A fitted model's guesses (not first-principles results).

Task: estimate the ML-HSE06 result for the (110) B2 C2 Ca1 surface [#58] (from the bulk band edges).
Answer: ionisation energy 3.2 eV

Task: estimate the ML-r2SCAN+rVV10 result for the (110) Ca3 Ge1 O1 surface [#62] (from the bulk band edges).
Answer: ionisation energy 2.3 eV